Machine-learning estimates, not calculations

orthorhombic AuSn$_4$(001) deposited on trigonal Pr$_2$O$_3$(0001) / ML-r2SCAN+rVV10 (remark: this method failed a lab check: work of separation) / work of interfacial separation 0.83 J/m^2
P42/mnm RuO2(100) on P-3m1 BaMg2As2(0001) / ML-r2SCAN+rVV10 (remark: this method failed a lab check: work of separation) / work of interfacial separation 1.32 J/m^2
P21/m Pt6Si5(001) on P63/mmc AuSn(10-11) / ML-r2SCAN+rVV10 / work of interfacial separation 2.14 J/m^2
interface between Be(0001) and tetragonal zirconia-type ZrO$_2$(001) / ML-r2SCAN+rVV10 (remark: this method failed a lab check: a work of adhesion's change between two substrates) / work of separation (WoS) 1.02 J/m^2
hexagonal C(0001) deposited on rock-salt LuN(100) / ML-r2SCAN+rVV10 (remark: this method failed a lab check: work of separation) / work of interfacial separation 0.47 J/m^2
interface between La(111) and C49-type TiSi$_2$(010) / ML-r2SCAN+rVV10 (remark: this method has passed no lab check, and failed one on pairs that react) / work of separation (WoS) 2.7 J/m^2
tetragonal TaAs(001) deposited on TiO$_2$(112) [I4$_1$/amd] / ML-r2SCAN+rVV10 (remark: this method failed a lab check: work of separation) / work of interfacial separation 2.26 J/m^2
rhombohedral RbSmO$_2$(10$\bar{1}$1) deposited on fluorite ThO$_2$(111) / ML-r2SCAN+rVV10 / work of interfacial separation 0.34 J/m^2
orthorhombic NaAlF$_4$(010) deposited on orthorhombic MgGeN$_2$(010) / ML-r2SCAN+rVV10 / work of interfacial separation 0.59 J/m^2
tetragonal Mn$_2$Au(001) deposited on α2-Ti$_3$Al(10$\bar{1}$0) / ML-r2SCAN+rVV10 / work of interfacial separation 3.7 J/m^2
cubic TaC(100) deposited on α-V$_3$S(100) / ML-r2SCAN+rVV10 / work of interfacial separation 2.88 J/m^2
rhombohedral LaCuO$_3$(11$\bar{2}$0) deposited on rhombohedral Ba$_3$Nb$_2$O$_8$(0001) / ML-r2SCAN+rVV10 (remark: this method failed a lab check: work of separation) / work of interfacial separation 0.72 J/m^2
cubic RbI(110) deposited on cubic CdTe(110) / ML-r2SCAN+rVV10 / work of interfacial separation 0.21 J/m^2
hexagonal Ru(0001) deposited on cubic ThN(100) / ML-r2SCAN+rVV10 / work of interfacial separation 2.93 J/m^2
WC-type MoP(10$\bar{1}$0) deposited on monoclinic TaON(11$\bar{1}$) / ML-r2SCAN+rVV10 (remark: this method failed a lab check: work of separation) / work of interfacial separation 1.44 J/m^2
hexagonal HfB$_2$(10$\bar{1}$1) deposited on orthorhombic As$_2$O$_5$(101) / ML-r2SCAN+rVV10 (remark: this method failed a lab check: work of separation) / work of interfacial separation 3.13 J/m^2
tetragonal YSi$_2$(001) deposited on PbFCl-type BaHCl(001) / ML-r2SCAN+rVV10 (remark: this method failed a lab check: work of separation) / work of interfacial separation 0.36 J/m^2
interface between AgMg(110) and NiSi(210) / ML-r2SCAN+rVV10 (remark: this method has passed no lab check, and failed one on pairs that react) / work of separation (WoS) 2.43 J/m^2
tetragonal MnPd(110) deposited on cubic FeCo(110) / ML-r2SCAN+rVV10 / work of interfacial separation 3.84 J/m^2
monoclinic TiO(201) deposited on cubic GeTe(100) / ML-r2SCAN+rVV10 (remark: this method failed a lab check: work of separation) / work of interfacial separation 1.93 J/m^2
cubic Yb(111) deposited on α-Ga(001) / ML-r2SCAN+rVV10 / work of interfacial separation 2.02 J/m^2
CsCl-type ThTe(110) deposited on orthorhombic LaGaO$_3$(110) / ML-r2SCAN+rVV10 (remark: this method failed a lab check: work of separation) / work of interfacial separation 1.86 J/m^2
monoclinic Ni$_3$Sn$_4$(100) deposited on tetragonal CaMoO$_4$(101) / ML-r2SCAN+rVV10 (remark: this method failed a lab check: work of separation) / work of interfacial separation 1.05 J/m^2
cubic FeSi(110) deposited on monoclinic Ga$_4$GeO$_8$(001) / ML-r2SCAN+rVV10 / work of interfacial separation 2.07 J/m^2
cubic La(111) deposited on η′-Cu$_6$Sn$_5$(100) / ML-r2SCAN+rVV10 / work of interfacial separation 2.3 J/m^2
cubic PbS(100) deposited on cubic PtP$_2$(100) / ML-r2SCAN+rVV10 / work of interfacial separation 1.25 J/m^2
AlB2-type YSi$_2$(10$\bar{1}$1) deposited on trigonal Si$_3$N$_4$(10$\bar{1}$0) / ML-r2SCAN+rVV10 (remark: this method failed a lab check: work of separation) / work of interfacial separation 1.86 J/m^2
oP$_{10}$-CrB$_4$(101) deposited on CsCl-type TmTl(110) / ML-r2SCAN+rVV10 / work of interfacial separation 2.81 J/m^2
α2-Ti$_3$Al(0001) deposited on orthorhombic FeP$_2$(001) / ML-r2SCAN+rVV10 (remark: this method failed a lab check: work of separation) / work of interfacial separation 4.63 J/m^2
tetragonal Hf$_2$Ge(211) deposited on hexagonal Ti$_2$GaC(0001) / ML-r2SCAN+rVV10 / work of interfacial separation 3.97 J/m^2
rhombohedral YI$_3$(0001) deposited on rhombohedral Bi$_2$Te$_3$(0001) / ML-r2SCAN+rVV10 / work of interfacial separation 0.22 J/m^2
FeB-type ZrGe(110) deposited on rhombohedral Ni$_3$S$_2$(01$\bar{1}$2) / ML-r2SCAN+rVV10 / work of interfacial separation 3.1 J/m^2